Machine-learning estimates.

ML-DFT (r2SCAN) run on C1 Ca2 Ir1 [P4/mmm, no. 123] finished: modulus of elasticity in shear = 32.6 GPa
ML-r2SCAN+rVV10 run on Al2 Cd2 Se5 [P-3m1, no. 164], (0001)-oriented surface, from the bulk band edges finished: ionization potential (IP) = 4.98 eV
ML-r2SCAN+rVV10 run on amorphous Ga19Si5Sb4Se72 (remark: a learned potential made the glass) finished: Young modulus = 20.2 GPa
ML-DFT (r2SCAN) run on Ir9 La2 Y1 [R-3m, no. 166], (0001)-oriented surface finished: WF = 2.73 eV
ML-DFT (r2SCAN) run on crystalline RuV on top of a-Al2O3, with 4.5 interfacial O atoms per nm² (remark: a learned potential made the glass) finished: rigid work of separation = 2.22 J/m^2
ML-r2SCAN with HSE06 band edges run on TiGa3/GaP(110) Schottky contact (remark: this method failed a lab check) finished: φ_Bn = 1.18 eV
ML-r2SCAN+rVV10 with HSE06 band edges run on P4/mmm TiAl(101) on P4mm BaTiO3(210) (remark: this method failed a lab check) finished: φ_Bn = 0.07 eV
ML-r2SCAN+rVV10 with HSE06 band edges run on Cd2 Hg1 Se3 [Cc, no. 9], point defect Zr_Hg (remark: further charges may be stable) finished: (0/+) CTL above the VBM = 0.94 eV
ML-DFT (r2SCAN) run on bcc calcium metal, isolated Sn impurity finished: E_sol relative to the pure solute element = -1.38 eV
ML-DFT (r2SCAN) run on Ca3InN3 [P21/c], (10-1) surface, from the bulk band edges finished: ionization potential (IP) = 3.31 eV
ML-DFT (r2SCAN) run on In4 Ru1 Zr5 [P4/mmm, no. 123] finished: Drude plasma frequency = 3.73 eV
ML-r2SCAN+rVV10 run on amorphous Ga45In44Sn11 oxide (remark: a learned potential made the glass) finished: Young modulus = 115 GPa
ML-DFT (r2SCAN) run on Mo3 N4 O3 Y2 [P-42_1m, no. 113] finished: modulus of elasticity in shear = 123 GPa
ML-DFT (r2SCAN) run on As2 Ba2 O1 Sc2 [I4/mmm, no. 139], (110)-oriented surface finished: surface formation energy = 0.68 J/m^2
an ML model of the study of a defect (r2SCAN, against HSE06's band edges) run on lanthanum(III) molybdate [C2/c, no. 15], point defect H_i (remark: further charges may be stable) finished: defect formation enthalpy at mid-gap E_F under the growth conditions most favourable to the defect = 0.03 eV
ML-DFT (r2SCAN) run on Ga3 Si1 Sr3 [Imm2, no. 44] finished: bulk modulus K = 41.7 GPa
ML-hybrid DFT (HSE06) run on In2 O18 Ta2 Zr5 [C2/c, no. 15] finished: predicted band gap E_g = 4.98 eV
ML-r2SCAN with HSE06 band edges run on ScPd/F-terminated diamond(100) Schottky contact (remark: this method failed a lab check) finished: φ_Bn = 0.42 eV
ML-r2SCAN+rVV10 run on Ce1 Cl10 Er1 Na3 [P2/c, no. 13] finished: static relative permittivity = 7.6
ML-r2SCAN+rVV10 run on La3 P1 S6 [Cmc2_1, no. 36], at 300 K finished: κ_lat without phonon-isotope scattering = 1.53 W/(m K)
ML-r2SCAN+rVV10 with HSE06 band edges run on Co(0001) coating on BeAl2O4(101) finished: φ_Bn = 4.60 eV
ML-DFT (r2SCAN) run on Ge2 In15 Ni1 Sb4 Sn8 [Pm, no. 6], (011)-oriented surface finished: WF = 4.27 eV
ML-hybrid DFT (HSE06) run on Ca1 F6 Ge2 [Cmcm, no. 63] finished: predicted band gap E_g = 5.36 eV
ML-r2SCAN+rVV10 run on I4/mmm HfH2(112) on P21/m Zn3Mo2O9(001) (remark: this method failed a lab check) finished: W_sep = 2.18 J/m^2